Surrogate-model predictions

ML-estimated HSE06 predicts that substitutional Te on the Si site adjacent to P on the C sublattice in 4H-SiC (P63mc) (remark: shallow levels aren't counted) has a transition level above valence band (+3/+1) of 1.54 eV.

ML-estimated HSE06 predicts that the Li interstitial immediately neighbouring I substituting for O in baddeleyite-type HfO2 (remark: shallow levels aren't counted) has a transition level above valence band (+8/+6) of 0.13 eV.

ML-HSE06 predicts that As on N's site next to Re on Ga's site in wurtzite GaN (P63mc) (remark: shallow levels aren't counted) has a transition level for +1/0 relative to the VBM of 2.51 eV.

ML-predicted HSE06 gives a complex of silver replacing a silicon atom and sulfur on the silicon site in diamond cubic Si (Fd-3m) (remark: shallow levels aren't counted) a transition level above valence band (+1/0) of 0.41 eV.